Machine-learning estimates, not calculations

When Lu on Hf's site next to a vacancy of Hf in monoclinic HfO2 is calculated with ML-predicted HSE06 (remark: shallow levels aren't counted), the transition level above valence band (0/-1) is 1.1 eV.
We ran ML-HSE06 on In_int [+1] in SiC (4H) and found that its migration barrier is 2.25 eV.